* a-La–Hf–Al–O–N (18.2 at.% La, 12.8 at.% Hf, 10.3 at.% Al, 39.3 at.% O and 19.4 at.% N): ML-DFT (r2SCAN) (remark: a learned potential made the glass) static dielectric constant ε_0 21.2
* a-Ga–Al–Ti–O (29 at.% Ga, 9.5 at.% Al, 1.2 at.% Ti and 60.2 at.% O): ML-DFT (r2SCAN) (remark: a learned potential made the glass) static dielectric constant ε_0 10.8
* a-Si–Al–P–O (19.6 at.% Si, 10.7 at.% Al, 4.1 at.% P and 65.6 at.% O): ML-DFT (r2SCAN) (remark: a learned potential made the glass) static dielectric constant ε_0 4.52
* amorphous Ta64Y17Si13Zn6 oxide: ML-DFT (r2SCAN) (remark: a learned potential made the glass) static dielectric constant ε_0 15.9
* a-Hf–Al–O–N (33 at.% Hf, 3.3 at.% Al, 49.8 at.% O and 14 at.% N): ML-DFT (r2SCAN) (remark: a learned potential made the glass) static dielectric constant ε_0 21.0
* amorphous Hf42Ni36Si22 oxide: ML-DFT (r2SCAN) (remark: a learned potential made the glass) static dielectric constant ε_0 12.8
* a-Si–Al–Hf–O (24 at.% Si, 9.1 at.% Al, 1.7 at.% Hf and 65.2 at.% O): ML-DFT (r2SCAN) (remark: a learned potential made the glass) static dielectric constant ε_0 4.92
* amorphous Ge25Se49Te26: ML-DFT (r2SCAN) (remark: a learned potential made the glass) static dielectric constant ε_0 11.8